Estimates, from a fitted model

compound | ML-estimated κ_L [W m⁻¹ K⁻¹]
In4Se2.85S0.15 | 0.76
Ag0.0944Cu1.0856Mg0.83As0.99 | 1.08
Co4CeSb12 | 2.43
AsCaK | 1.97
NbGeO3 | 4.48
Mn0.38Mg0.1075Pb0.3225Bi2.19Te4 | 0.75
Fe9Mn3Pr2P7 | 5.7
GeCd2Te4 | 1.14
Ba5Sb6Ga2 | 0.78
Rh2Ho5Ge4 | 3.51
Nb0.81Ni0.02Co0.98Sb [F-43m, No. 216] | 3.77
CuBaSb | 2.64
VPS | 11.7
NdAgTe2 | 0.80
GeSiS3 | 3.30
Ba0.8372Sr0.0828Fe4Sb12.04 | 1.86
CdLa2O2 | 3.39
AgEuGe | 1.89
Cu1.001Ga4.386Se8.533S0.08 | 4.09
Pb0.98Sn0.02I2 | 0.59
Cu0.96In0.85Ga0.15Te2 | 3.63
Mg3InSb3 | 1.53
Cr6Al3Nb7 | 15.5
AlCs3Sb2 | 0.457